Machine-learning estimates, not calculations

orthorhombic hafnium(IV) oxide (HfO<sub>2</sub>) (Pca2<sub>1</sub>), Sc<sub>Hf</sub>-Cu<sub>i</sub> pair; ML-estimated HSE06 (remark: shallow levels aren't counted); (0/2−) defect level above the top of the valence band 5.12 eV
4H-carborundum, Ti<sub>Si</sub>-Cu<sub>i</sub> pair; surrogate HSE06 (remark: shallow levels aren't counted); (0/−) defect level above the top of the valence band 2.67 eV
ZB gallium monoarsenide, B<sub>Ga</sub>-Fe<sub>i</sub> pair; surrogate HSE06; complex binding energy (B<sub>Ga</sub><sup>0</sup> + Fe<sub>i</sub><sup>+</sup> -> (B<sub>Ga</sub>–Fe<sub>i</sub>)<sup>+</sup>, energy cost of separating the pair) 0.14 eV
zinc-blende CdTe (F-43m), Si on Cd's site next to Sr on Cd's site; ML-HSE06; complex binding energy (Si<sub>Cd</sub><sup>0</sup> + Sr<sub>Cd</sub><sup>0</sup> -> (Si<sub>Cd</sub>–Sr<sub>Cd</sub>)<sup>0</sup>, energy cost of separating the pair) 0.27 eV
GaN (P63mc), Nb migration by the vacancy mechanism, wurtzite, on Ga's site, paired with a vacancy of Ga, charge -1; estimated r²SCAN; migration barrier 2.72 eV
alpha-quartz silicon(IV) oxide (P3<sub>2</sub>21), Li<sub>i</sub>-Na<sub>i</sub> pair; ML-estimated HSE06; complex binding energy (Fermi level at the conduction band minimum, energy cost of separating the pair) 0.17 eV
β-trisilicon tetranitride, C<sub>Si</sub>-Zr<sub>Si</sub> pair; ML-HSE06; complex binding energy (Fermi level at the conduction band minimum, energy cost of separating the pair) 0.48 eV
diamond cubic elemental silicon, Be<sub>Si</sub>-Ni<sub>i</sub> pair; ML-estimated HSE06; complex binding energy (neutral defects, energy cost of separating the pair) 1.15 eV
monoclinic ZrO2 (P21/c), Mg on Zr's site next to interstitial Fe; surrogate HSE06 (remark: shallow levels aren't counted); (0/−) defect level above the top of the valence band 2.89 eV
alpha-aluminum(III) oxide, Cu<sub>Al</sub>-P<sub>O</sub> pair; surrogate HSE06 (remark: shallow levels aren't counted); (4+/3+) defect level above the top of the valence band 0.83 eV
beta-gallium sesquioxide, Hf<sub>Ga</sub>-Se<sub>O</sub> pair; surrogate HSE06 (remark: shallow levels aren't counted); (3+/+) defect level below the bottom of the conduction band 3.05 eV
wurtzite AlN (P63mc), Ga on Al's site next to interstitial C; estimated HSE06; complex binding energy (neutral defects, energy cost of separating the pair) 0.1 eV
wurtzite zinc monoxide (P6<sub>3</sub>mc), F<sub>O</sub>-Ni<sub>i</sub> pair; estimated HSE06; complex binding energy (neutral defects, energy cost of separating the pair) 0.11 eV
InGaZnO4 (P2/m), As on Zn's site next to Zn on Ga's site, an ordered alloy; surrogate HSE06; complex binding energy (As<sub>Zn</sub><sup>+</sup> + Zn<sub>Ga</sub><sup>-</sup> -> (As<sub>Zn</sub>–Zn<sub>Ga</sub>)<sup>0</sup>, energy cost of separating the pair) 0.49 eV
h-boron nitride, Ga<sub>B</sub>-Sc<sub>B</sub> pair; ML-estimated HSE06 (remark: shallow levels aren't counted); (−/2−) defect level above the top of the valence band 4.95 eV
cubic indium monophosphide (F-43m), Te<sub>P</sub>-V<sub>In</sub> pair; surrogate HSE06; complex binding energy (neutral defects, energy cost of separating the pair) 1.89 eV